Rough figures, taken from calculations and perturbed at random

When the Ga_Al-V_N complex in wurtzite AlN is calculated with approximate HSE06, the CBM-referenced depth of ε(-1/-2) is 0.7 eV.